Compound  Space group  Functional  Shear modulus [GPa]
LaSc4Se12Y3  R3, #146  ML-DFT-r2SCAN  25.6